ML-DFT (r2SCAN) gives amorphous (La2O3)0.304(SrO)0.37(Ta2O5)0.178(SiO2)0.148 (remark: a learned potential made the glass) an estimated E_g including tail states of 4.07 eV. ML-r2SCAN+D3 predicts that amorphous Ga10Sb6Te52Se32 (remark: a learned potential made the glass) has an estimated energy gap excluding band tails of 0.98 eV. ML-DFT (r2SCAN) gives amorphous Si84Sc11Al5 oxynitride with 30% N (remark: a learned potential made the glass) an estimated E_g including tail states of 3.25 eV. ML-r2SCAN+D3 gives amorphous Ge29Ga19Se36Te16 (remark: a learned potential made the glass) an estimated energy gap excluding band tails of 1.44 eV. ML-DFT (r2SCAN) gives SiScOxNy glass (Si:Sc = 95:5, O:N = 79:21) (remark: a learned potential made the glass) an estimated E_g including tail states of 3.53 eV. ML-hybrid DFT (HSE06) predicts that amorphous Si16As22Se62 (remark: a learned potential made the glass) has an estimated energy gap excluding band tails of 2.57 eV. ML-hybrid DFT (HSE06) gives amorphous (Al2O3)0.69(Sc2O3)0.17(Ga2O3)0.14 (remark: a learned potential made the glass) an estimated E_g including tail states of 5.10 eV. ML-r2SCAN+D3 predicts that amorphous As22Si15Se23S40 (remark: a learned potential made the glass) has an estimated energy gap excluding band tails of 2.21 eV. ML-DFT (r2SCAN) predicts that amorphous (SiO2)0.61(La2O3)0.299(MgO)0.091 (remark: a learned potential made the glass) has an estimated E_g including tail states of 4.51 eV. ML-r2SCAN+D3 predicts that amorphous Ta15Ge10Te75 (remark: a learned potential made the glass) has an estimated energy gap excluding band tails of 1.05 eV. ML-DFT (r2SCAN) predicts that amorphous (Al2O3)0.351(La2O3)0.228(Ta2O5)0.175(SiO2)0.246 (remark: a learned potential made the glass) has an estimated E_g including tail states of 4.17 eV. ML-DFT (r2SCAN) predicts that amorphous Al0.6Si0.4O0.978N0.482 (remark: a learned potential made the glass) has an estimated E_g including tail states of 3.38 eV. ML-hybrid DFT (HSE06) predicts that amorphous Si8As37Te14Se41 (remark: a learned potential made the glass) has an estimated energy gap excluding band tails of 2.02 eV. ML-hybrid DFT (HSE06) gives amorphous Si0.63Mg0.37O1.465N0.11 (remark: a learned potential made the glass) an estimated E_g including tail states of 4.83 eV. ML-hybrid DFT (HSE06) gives amorphous Ga8Si27Se21S44 (remark: a learned potential made the glass) an estimated energy gap excluding band tails of 3.13 eV. ML-hybrid DFT (HSE06) predicts that amorphous (Al2O3)0.357(SrO)0.503(TiO2)0.098(Ta2O5)0.042 (remark: a learned potential made the glass) has an estimated E_g including tail states of 4.92 eV.